Estimates, from a fitted model

For each compound: ML-estimated direct bandgap [electron volts]; ML-estimated elastic modulus E [GPa]; ML-estimated volume per atom [Å³]
La2AgI7 (lanthanum silver iodide) 2.97 25.7 38
Ba0.74Sr0.26TiO3 (barium strontium titanium oxide) 3.64 197 12.6
SrHoAgS3 (strontium holmium silver sulfide) 2.88 80 23
Rb4ZnPbCl10 4.34 18.7 30
TbBaCuO3 (terbium barium copper oxide) 3.46 94 17.4
AlIn1.96Ga1.02Fe0.02As4 1.24 86 25
Cd0.62Zn0.38O (cadmium zinc oxide) 2.34 107 12.6
RbInO2 (rubidium indium oxide) 4.08 126 15.4